ML-r²SCAN+U gives CuNi2CrO6 (space group R3) a logarithmic volume derivative of the magnetic moment of 0.7.
ML-DFT (r2SCAN) gives Ni2ZnIn2 (space group Immm) a logarithmic volume derivative of the magnetic moment of 4.9.
ML-DFT (r2SCAN) predicts that MnAg2Ga4 (space group P4/mmm) has a logarithmic volume derivative of the magnetic moment of 0.9.
ML-DFT (r2SCAN) gives CoIr3 (space group P-6m2) a logarithmic volume derivative of the magnetic moment of 1.0.
ML-DFT (r2SCAN) gives Fe2Ir2Mg (space group R-3m) a logarithmic volume derivative of the magnetic moment of 0.6.
ML-r²SCAN+rVV10 predicts that B8H8N6NiO2 (space group P2_1/c) has a logarithmic volume derivative of the magnetic moment of 0.0.
ML-DFT (r2SCAN) gives YMg3Al20Sb2Ir2 (space group Pm-3) a logarithmic volume derivative of the magnetic moment of 2.1.